Surrogate-model predictions

We ran ML-r2SCAN+rVV10 on Ca2Al7Sn2S4 [Cc] and found that its Fermi-surface rms average of vF is 4.61 ×10⁵ m/s.
We ran ML-r²SCAN on Sc2HfNi3 [Immm] and found that its Fermi-surface rms average of vF is 4.01 ×10⁵ m/s.
When Zr3Ta4Fe [P2] is calculated with ML-r²SCAN, the Fermi-surface rms average of vF is 1.98 ×10⁵ m/s.
We ran ML-r²SCAN on NiAgPd4 [C2/m] and found that its Fermi-surface rms average of vF is 4.80 ×10⁵ m/s.
We ran ML-r2SCAN+rVV10 on Ba8Fe5Pd29Se5 [P63] and found that its Fermi-surface rms average of vF is 2.20 ×10⁵ m/s.
We ran ML-r²SCAN on TiCrSi4 [C2/m] and found that its Fermi-surface rms average of vF is 4.94 ×10⁵ m/s.
When ScZrBi [P4/nmm] is calculated with ML-r2SCAN+rVV10, the Fermi-surface rms average of vF is 3.15 ×10⁵ m/s.
When ScMg5B [Amm2] is calculated with ML-r²SCAN, the Fermi-surface rms average of vF is 5.69 ×10⁵ m/s.
We ran ML-r²SCAN on ScV2P [Ama2] and found that its Fermi-surface rms average of vF is 1.90 ×10⁵ m/s.
We ran ML-r²SCAN on Mn2RuAuC [P4/mmm] and found that its Fermi-surface rms average of vF is 4.11 ×10⁵ m/s.
When Ta2IrAl2 [Cmmm] is calculated with ML-r²SCAN, the Fermi-surface rms average of vF is 5.50 ×10⁵ m/s.
We ran ML-r²SCAN on Y2Hf4Si3PtAu12 [P4/mmm] and found that its Fermi-surface rms average of vF is 5.00 ×10⁵ m/s.
When TiCu4In5 [Cmmm] is calculated with ML-r²SCAN, the Fermi-surface rms average of vF is 5.99 ×10⁵ m/s.
When CaFe2Ga5 [Immm] is calculated with ML-r²SCAN, the Fermi-surface rms average of vF is 4.19 ×10⁵ m/s.
We ran ML-r²SCAN on Y2Ni3Sb4 [P-4m2] and found that its Fermi-surface rms average of vF is 5.34 ×10⁵ m/s.
We ran ML-r2SCAN+rVV10 on AgSc2AsTe2 [Cc] and found that its Fermi-surface rms average of vF is 2.70 ×10⁵ m/s.